Estimates, from a fitted model

# ML-estimated ε_0; ML-estimated volume per atom [Å³ per atom]; ML-estimated heat conductivity [W/(m K)]; ML-estimated energy of formation [eV/atom]
CrFeRe₂NiO₁₁: 10.2 12.85 2.90 -1.73
Co₂(GdO₃)Br: 11.1 15.39 2.46 -2.09
FePr2O5: 21.6 13.75 2.74 -2.95
Ba₀.₈₁Ca₀.₁₉ZrO₃: 52 14.47 3.53 -3.68
YbSiNbO6: 16.6 11.82 3.69 -3.33
TbLaO₄: 18.6 13.86 4.14 -3.56
CaGe2(BO4)2 [Pnma]: 7.8 11.03 3.65 -2.53
BaS₃Ir: 15.5 22.0 1.57 -1.20